# Properties predicted by machine learning for real and hypothetical materials (not simulated directly)

When MgGe(VO₄)₂ (C2/m, monoclinic) is calculated with ML-DFT-r2SCAN, the energy separation to the next conduction band is 0.2 eV.
We ran ML-DFT-r2SCAN on the cadmium zinc beryllium telluride CdZn₂Be₂Te₅ (C2, monoclinic) and found that its energy separation to the next conduction band is 0.2 eV.
When LaYTeO₆ (P2₁2₁2₁, orthorhombic) is calculated with ML-DFT-r2SCAN, the energy separation to the next conduction band is 0.3 eV.
When Na3HPo (Pm-3m) is calculated with ML-r2SCAN+rVV10, the energy separation to the next conduction band is 0.8 eV.